Machine-learning estimates, not calculations

{"formula": "monoclinic HfO2", "case": "nearest-neighbor pair of a vacant Hf site and substitutional N on the O sublattice", "xc": "ML-predicted HSE06", "binding energy of the complex formed via N_O(+1) + v_Hf(0) → N_O–v_Hf(+1) [eV]": 5.13}